Estimates, from a fitted model

# ML-estimated shear modulus [GPa]; ML-estimated Debye temperature [kelvin]; ML-estimated enthalpy of formation ΔH_f [eV/atom]; ML-estimated Young's modulus [GPa]; ML-estimated highest phonon frequency [cm-1]
In4N2Se2S = 27, 230, -0.44, 70, 601
tetragonal TaVFe2O8 (tantalum vanadium iron oxide) (P42/mnm) = 65, 480, -2.3, 173, 883
Li3V1.9As0.1BP4H2O17 = 39, 530, -2.4, 96, 1928
Ca0.08Y0.92 = 21, 220, -0.05, 51, 165
Mg4Ru intermetallic = 31, 350, -0.07, 81, 317
Cr2Sn = 53, 340, 0.04, 133, 265
Zr5Ga2Sn2 intermetallic = 67, 330, -0.72, 169, 271
Li3Ge2 (lithium germanide) = 27, 370, -0.32, 64, 427